In place of calculations or measurements, all entries below give a machine-learned model's estimate of what the named method would yield. Some random noise has been added.

The ML-estimated DFT (r2SCAN) number for the minimum segregation energy (interface minus semiconductor interior, at the most favourable site) of an interstitial silver atom located at the Ge(111)/ZrSi2 (C49) boundary (remark: an idealized interface) is about -2.29 eV.
The ML-estimated hybrid DFT (HSE06) functional places the binding energy (positive if they attract) (between neutral defects) for the Be_Ge-Ni_Si complex in zinc-blende SiGe (an ordered alloy) at 0.26 eV.
The value we adopt for the ML-estimated DFT (r2SCAN) segregation energy per dopant atom of an extra silver atom between lattice sites in the interfacial region of Tl/Si(001) (remark: an idealized interface) is -2.3 eV.
For a tellurium–carbon defect pair (Te(As)–C(In)) in CuAu-type In0.5Ga0.5As (ordered alloy), the E_bind (positive = bound) for neutral defects expected from ML-estimated hybrid DFT (HSE06) is 0.5 eV.
Our ML-estimated hybrid DFT (HSE06) estimate of the neutral-pair binding energy (positive when the pair is more stable than its separate neutral parts) for one phosphorus atom in place of a host Se atom as a nearest neighbour of the hafnium adatom in ML WSe2 is 1.0 eV.
If ML-estimated hybrid DFT (HSE06) is used for Re on Zn's site next to Si on O's site in InGaZnO4 (P2/m, an ordered alloy), the resulting binding energy of the complex (energy cost of separating the pair) for neutral pair from neutral constituents is 2.2 eV.
The bulk-to-interface transfer energy (dopant energy at the best interface site minus that in the semiconductor) that ML-estimated DFT (r2SCAN) assigns to ZrGe2 on Si(001) with an extra scandium atom between lattice sites at the interface (remark: an idealized interface) is -1.9 eV.
The association energy for neutral pair from neutral constituents (energy cost of separating the pair) for Cr on Si's site next to Ni on Si's site in zinc-blende SiGe (F-43m, an ordered alloy), according to ML-estimated hybrid DFT (HSE06), is 0.1 eV.
With ML-estimated DFT (r2SCAN), the best-site segregation energy for the O_i defect at the interface between Bi (arsenic type) and SiGe(001) (remark: an idealized interface) is -0.5 eV.
This section concerns an added silver atom on top of the layer directly beside one gold atom adsorbed on the sheet in ML WSe2, whose neutral binding energy (referenced to the two isolated neutral defects, positive if pairing is favoured) in ML-estimated hybrid DFT (HSE06) is 2.4 eV.
Property: pairing energy for neutral pair from neutral constituents (isolated defects minus complex); system: Nb on Ge's site next to interstitial Ag in diamond-cubic Ge (Fd-3m); ML-estimated hybrid DFT (HSE06) value: about 2.04 eV.
The complex binding energy for neutral defects (energy released on pairing) for N on Si's site next to interstitial vanadium in diamond cubic Si (Fd-3m), according to ML-estimated hybrid DFT (HSE06), is about 2.1 eV.
Density functional theory with ML-estimated hybrid DFT (HSE06) puts the pair binding energy (isolated defects minus complex) for neutral pair from neutral constituents for the arsenic–gold complex (AsSi–AuGe) in zinc-blende GeSi (F-43m, ordered alloy phase) at 1.2 eV.
Applied to Cu(111) on RuO2(100) with boron at a dose of 6.3e14 cm^-2 between them (remark: this method has passed no lab check, and failed one on pairs that react), ML-estimated r2SCAN+rVV10 gives the separation energy per unit area (after relaxation, impurity kept on the side that minimizes the energy) as 1.4 J/m².
Entry for Nb on Hf's site next to Sr on Hf's site in HfO2 (Pca21): ML-estimated hybrid DFT (HSE06) binding energy of the complex (neutral pair from neutral constituents, isolated defects minus complex) = 5.1 eV.
In this work, the best-site segregation energy (interface minus semiconductor interior) for germanium at a site normally held by Si at the BaGe6/Si(001) interface (remark: an idealized interface) at the ML-estimated DFT (r2SCAN) level is -0.2 eV.
Question: For the Bi/Si(111) heterointerface hosting interstitial molybdenum (remark: an idealized interface), what is the segregation energy in ML-estimated DFT (r2SCAN)? Answer: -0.89 eV.
With ML-estimated DFT (r2SCAN), the bulk-to-interface transfer energy (dopant energy at the best interface site minus that in the semiconductor) for a single palladium interstitial at the Si(111) face beneath a layer of Ir (remark: an idealized interface) is -1.65 eV.
